These calculated values have been blurred a little, so none is exact

Within approximate HSE06, a complex of F replacing an O atom and a H interstitial in HfO2 (Pca21) is found to have a binding energy (Fermi level at the conduction band's bottom) of 0.79 eV.